Machine-learning estimates, not calculations

monoclinic ZrO2, interstitial Be and the V_O defect side by side by estimated HSE06 (remark: shallow levels aren't counted) → energy of the -1/-2 transition above the valence band top 5.13 eV
4H-SiC, extra N atom between lattice sites as a nearest neighbour of substitutional Be on the Si site by ML-HSE06 → neutral complex dissociation energy 3.46 eV
TiO2 (I41/amd), Fe on interstitial sites in the +4 charge state, anatase by surrogate r2SCAN → diffusion barrier 0.93 eV
diamond cubic Si (Fd-3m), complex of a sodium atom at an interstitial site and interstitial sodium by surrogate HSE06 → binding energy (positive if they attract) (Na_i(+1) + Na_i(+1) → Na_i–Na_i(+2)) -0.36 eV
zinc blende InP, gallium incorporated on the phosphorus sublattice neighboring interstitial vanadium by ML-predicted HSE06 → binding energy (positive if they attract) (between neutral defects) 1.97 eV
bixbyite In2O3, complex of C at a site normally held by In and the Ti_In substitutional defect at nearest-neighbour separation by ML-HSE06 → binding energy (positive if they attract) (C_In(+1) + Ti_In(+1) → C_In–Ti_In(+2)) 0.24 eV
zinc-blende ZnSe, interstitial Sb atoms with charge +1 by ML-predicted HSE06 → diffusion barrier 0.63 eV
baddeleyite-type HfO2, complex of a single Ba atom replacing Hf and one Ag atom in place of a host Hf atom at nearest-neighbour separation by ML-estimated HSE06 → Fermi-level-dependent binding energy at the host's own trapped hole's level 0.49 eV
Ni (Fm-3m), vacancy-assisted Cl on Ni sites (with V_Ni), fcc by estimated r2SCAN → diffusion barrier 1.18 eV
A-type La2O3, Sr_La-Fe_i complex by estimated HSE06 (remark: shallow levels aren't counted) → E_C − ε(+3/+2) 4.3 eV
rock-salt MgO, substitutional Hf on the Mg site next to Hf on the Mg sublattice by ML-HSE06 → complex binding energy, Hf_Mg(+2) + Hf_Mg(+2) → Hf_Mg–Hf_Mg(+4) -1.73 eV
zinc-blende GaSb, Ta substituting for Ga next to a Ni atom at an interstitial site by ML-estimated HSE06 → binding energy, neutral complex from neutral partners 0.12 eV
wurtzite GaN, Mg substituting for Ga paired with the Lu-on-Ga substitution at nearest-neighbour distance by ML-predicted HSE06 → binding energy evaluated at mid-gap 0.01 eV
β-Si3N4, single Br atom replacing N and interstitial C on neighbouring sites by ML-predicted HSE06 (remark: shallow levels aren't counted) → energy of the +3/+2 transition above the valence band top 0.3 eV
α-quartz SiO2 (P3221), Zr on the Si sublattice adjacent to the N_i defect by estimated HSE06 → neutral binding energy 0.42 eV
wurtzite AlN, complex of substitutional Be on the Al sublattice and a N atom at an interstitial site by ML-estimated HSE06 → binding energy with the Fermi level at the valence band's top 2.41 eV
quartz-type GeO2, substitutional P on the Ge sublattice paired with Ti replacing a Ge atom by surrogate HSE06 (remark: shallow levels aren't counted) → transition level above valence band (+1/-1) 5.07 eV
2H-WS2 (P63/mmc), interstitial C next to interstitial Cu by estimated HSE06 → complex binding energy for total charge +1 0.89 eV
zinc-blende CdTe, As on Te's site next to Mo on Cd's site by estimated HSE06 → binding energy (positive if they attract) (As_Te(-1) + Mo_Cd(0) → As_Te–Mo_Cd(-1)) 0.21 eV
hcp Ru, P(Ru) diffusing via V(Ru) by estimated r2SCAN → rate-limiting migration barrier 1.77 eV
HfZrO4 (Pc), vacant Hf site next to Be at an interstitial site, an ordered alloy by ML-estimated HSE06 → neutral binding energy 8.22 eV
monoclinic Ga2O3, complex of substitutional Li on the Ga site and interstitial Ga at nearest-neighbour separation by ML-predicted HSE06 → binding energy (positive if they attract) (Li_Ga(-1) + Ga_i(+3) → Li_Ga–Ga_i(+2)) 3.26 eV
crystalline InGaZnO4, with Ga and Zn ordered in rows, Sc on Ga's site next to Ti on Zn's site by surrogate HSE06 → binding energy (Fermi level at the conduction band's bottom) 0.1 eV
zinc-blende AlAs, calcium on the aluminum site paired with a Be_i interstitial by ML-HSE06 → binding energy for all-neutral constituents 1.29 eV